Surrogate-model predictions

Task: estimate the surrogate DFT-HSE06 result for a defect pair of S substituting for O and Y substituting for Hf (S_O–Y_Hf) in m-hafnium oxide.
Answer: pair binding energy for Fermi level at the host's own trapped hole's level (positive if bound) 1.39 eV